Surrogate-model predictions

cubic CaSe(100) covered by cubic NbC(100) | estimated r2SCAN+rVV10 (remark: this method failed a lab check: work of separation) | separation work 0.56 J/m2